Estimated by a model fitted to DFT

Crystal; Method; Remark; Interfacial work of separation [J/m^2]
Ti3AlC (110) [Pm-3m]/YCrO3 (100) [Pnma] interface; ML-r2SCAN+rVV10; this method failed a lab check: work of separation; 3.29
Os(0001) on SnO2(101) (rutile structure); ML-r2SCAN+rVV10; this method failed a lab check: a work of adhesion's change between two substrates; 2.5
Bi2GeO5 (110) [Cmc21]/LiF (100) [Fm-3m] interface; ML-r2SCAN+rVV10; -; 0.53
P4/nmm CuMnAs(001) on Fd-3m Ti2C(100); ML-r2SCAN+rVV10; -; 3.14
HfB12 (110) [Fm-3m]/HfMo2 (100) [Fd-3m] interface; ML-r2SCAN+rVV10; -; 5.59
Ta (110) [Im-3m]/GaAs (110) [F-43m] interface; ML-r2SCAN+rVV10; this method failed a lab check: work of separation; 2.62
V5Si3 (100) [I4/mcm]/Zr2Si (001) [I4/mcm] interface; ML-r2SCAN+rVV10; -; 4.4
Pm-3m ScPt3(100) on Pm-3m ScPd3(111); ML-r2SCAN+rVV10; -; 3.51